compound; symmetry; case; theory; remark; result
amorphous Zr54Ca26Al20 oxynitride with 49% N; -; -; ML-r²SCAN with HSE06's shift; "a learned potential made the glass; this method failed a lab check"; estimated Tauc gap 3.27 eV
KTaTeO₆; P-31c, #163; neutral v_O defect, in the oxygen-rich limit; ML-HSE06 hybrid DFT; -; formation energy 2.33 eV
Se₀.₅₂S₀.₂₇As₀.₁₂Sb₀.₀₉ glass; -; -; ML-HSE06 hybrid DFT; a learned potential made the glass; estimated gap without tail states 2.08 eV
ZnS; F-43m, #216; v_Zn defect, growth conditions giving the lowest defect formation energy; ML-r²SCAN with HSE06 band edges; further charges may be stable; formation energy with Fermi level in mid gap 1.15 eV